Neural-network predictions:

## AgMg(110) on Al2O3(0001) (corundum structure)
ML-r²SCAN+rVV10 results
remark: this method failed a lab check
interfacial work of separation: 1.49 J/m²

## Fddd Sc2Te3(001) on P63/mmc V2AlC(10-10)
ML-r²SCAN+rVV10 results
remark: this method failed a lab check
interfacial work of separation: 0.97 J/m²

## C15H14Br2O4 (P-4m2, No. 115)
ML-r²SCAN+rVV10 results
predicted band gap: 3.44 eV

## copper tantalum niobium selenide (Cu6TaNbSe8) (F-43m, No. 216), substitutional Cr on the Ta site
ML-HSE06 hybrid DFT results
remark: further charges may be stable
(0/+1) CTL above the VBM: 0.02 eV

## ruthenium germanide (RuGe) (P2_13, No. 198), substitutional Ga on the Ge site
an ML model of the study of a defect (r²SCAN, against HSE06's band edges) results
remark: further charges may be stable
energy of formation of the defect with the Fermi energy at the gap centre, in the growth limit that favours it: 0.07 eV

## tin selenide (SnSe3) (Cmcm, No. 63)
ML-r2SCAN meta-GGA results
predicted band gap: 0.00 eV

## indium aluminum titanium oxide (InAl2TiO6) (Pnnm, No. 58)
ML-HSE06 hybrid DFT results
predicted band gap: 2.54 eV

## magnesium platinum germanide (Mg8Pt2Ge) (C2/m, No. 12)
ML-r2SCAN meta-GGA results
Drude plasma frequency: 4.75 eV

## BeB2O4 (I-42d, No. 122)
ML-DFT (PBEsol) results
bulk modulus K: 241 GPa

## amorphous Sb72Zn15Ga13 oxide
ML-r2SCAN meta-GGA results
remark: a learned potential made the glass
DC dielectric constant: 14.2

## junction between β-(Al0.375Ga0.625)2O3 and β-Al1.25In0.25Ga0.5O3, strained to β-Al0.75Ga1.25O3 (−201)
an ML model of a dielectric-dependent hybrid + spin-orbit coupling results
remark: this method failed a lab check
E_v(β-Al0.75Ga1.25O3) - E_v(β-Al1.25In0.25Ga0.5O3): -0.07 eV

## junction between Ba0.5Sr0.5ZrO3 and BaSn0.75Ge0.25O3, strained to Sr0.5Pb0.5Hf0.25Ti0.75O3 (001)
an ML model of a dielectric-dependent hybrid + spin-orbit coupling results
remark: this method failed a lab check
E_v(Ba0.5Sr0.5ZrO3) - E_v(BaSn0.75Ge0.25O3): 0.01 eV

## junction between GaAsSb (Sb content 50%) and Cd0.0625Mg0.9375S0.5Te0.5, strained to InP (110)
ML-HSE06 + spin-orbit coupling results
remark: this method failed a lab check
E_c(Cd0.0625Mg0.9375S0.5Te0.5) - E_c(GaAs0.5Sb0.5): 0.66 eV

## Sr4Sb2O (I4/mmm)
ML-r²SCANh results
high-frequency dielectric constant: 6.92

## Al2GaPSe2S (Pmm2)
ML-r²SCAN+rVV10 results
formation energy: -0.88 eV per atom

## sodium vanadium telluride (NaV9Te16) (P-3m1, No. 164)
ML-r2SCAN meta-GGA results
shear modulus: 17.7 GPa

## Cmc21 Ge2ON2(110) on I222 Ag2BaSnSe4(010)
ML-r²SCAN+rVV10 with HSE06 band edges results
E_v(Ge2ON2) - E_v(Ag2BaSnSe4): -2.78 eV

## Y7ScTa5Ru7C19 (Cmcm, No. 63)
ML-r2SCAN meta-GGA results
shear modulus: 127 GPa

## Zn(ClO3)2 (P2_1, No. 4)
ML-HSE06 with spin-orbit coupling where it matters, over all directions results
CBM effective mass: 2.27 m₀

## film of crystalline Zr3W on a-HfO2, interfacial oxygen 4.5 nm⁻²
ML-r2SCAN meta-GGA results
remark: a learned potential made the glass; this method failed a lab check
effective work function (EWF): 3.58 eV

## cobalt nickel lead oxide (Co7Ni14Pb5O53) (P2_1, No. 4)
ML-r²SCAN+rVV10 results
predicted band gap: 0.00 eV

## zirconium tin oxide (Zr9SnO20) (P1, No. 1)
ML-r²SCAN+U and HSE06 results
static ε_r: 21.9

## ML BiOBr supported on Ru(10-10)
ML-r²SCAN+rVV10 with HSE06 band edges results
remark: this method failed a lab check
Schottky barrier height for electrons: -0.45 eV

## CdCl2(0001)/La2Zr2O7(110)
ML-r²SCAN+rVV10 results
remark: this method failed a lab check
interfacial work of separation: 0.23 J/m²